Surrogate-model predictions

{"compound": "SnO2", "space_group": "P42/mnm", "system": "Mo migration by the interstitial mechanism, rutile, charge +4", "method": "ML-estimated HSE06", "migration barrier [eV]": 1.49}
{"compound": "ZnTe", "space_group": "F-43m", "system": "Sn migration by the interstitial mechanism, zinc-blende, charge +2", "method": "ML-predicted r²SCAN", "migration barrier [eV]": 0.93}
{"compound": "fluorite-type CaF2", "system": "S_{i} migration, doubly positive", "method": "estimated r²SCAN", "migration barrier [eV]": 1.29}
{"compound": "garnet Y3Al5O12", "system": "Sb_{i} migration, singly positive", "method": "ML-r²SCAN", "migration barrier [eV]": 0.66}
{"compound": "4H-SiC", "system": "Mn_{i} migration, singly negative", "method": "surrogate r²SCAN", "migration barrier [eV]": 2.42}
{"compound": "zinc-blende GaP", "system": "As_{i} migration, singly negative", "method": "ML-predicted r²SCAN", "migration barrier [eV]": 0.84}
{"compound": "diamond-cubic Si", "system": "Nb_{i} migration, singly positive", "method": "estimated r²SCAN", "migration barrier [eV]": 2.02}
{"compound": "InP", "space_group": "F-43m", "system": "Ge migration by the interstitial mechanism, zinc-blende, charge 0", "method": "surrogate HSE06", "migration barrier [eV]": 0.83}